These calculated values have been blurred a little, so none is exact

monoclinic HfO2 (space group P21/c), In on Hf's site next to Ta on Hf's site | approximate HSE | pairing energy for (In_Hf-Ta_Hf) (q = +1) from In_Hf (q = 0) + Ta_Hf (q = +1) (energy cost of separating the pair) -0.11 eV